Estimated by a model fitted to DFT

4H-SiC, first-neighbour pair formed by one Sc atom in place of a host C atom and the Ti-on-Si substitution by ML-estimated HSE06 (remark: shallow levels aren't counted) → depth of the 0/-1 level below the CBM 1.32 eV
theta-Al2O3, Nb at a site normally held by Al paired with Sr on the Al sublattice at nearest-neighbour distance by ML-HSE06 (remark: shallow levels aren't counted) → 0/-1 level below the conduction band minimum 1.76 eV
silicon, complex of an extra Mn atom between lattice sites and Na at an interstitial site at nearest-neighbour separation by ML-HSE06 (remark: shallow levels aren't counted) → ε(+2/+1) measured down from the conduction band edge 0.49 eV
tetragonal SrTiO3 in I4/mcm, Ga on the Sr site next to Zr in place of one Ti atom by ML-estimated HSE06 (remark: shallow levels aren't counted) → energy of the +1/-1 transition below the conduction band bottom 0.21 eV
tetragonal SnO, P on O's site next to interstitial N by ML-estimated HSE06 (remark: shallow levels aren't counted) → CBM-referenced depth of ε(+2/0) 0.52 eV
bulk 2H-MoS2, Sr on the Mo sublattice adjacent to a single As atom replacing S by ML-predicted HSE06 (remark: shallow levels aren't counted) → 0/-1 level below the conduction band minimum 0.94 eV
cubic Sc2O3 in Ia-3, C_i interstitial paired with a Sc interstitial by ML-predicted HSE06 (remark: shallow levels aren't counted) → depth of the +1/0 level below the CBM 1.15 eV
zircon, ZrSiO4, In_Zr substitution paired with a Ti_Zr substitution by ML-estimated HSE06 (remark: shallow levels aren't counted) → 0/-1 thermodynamic level below the CBM 5.91 eV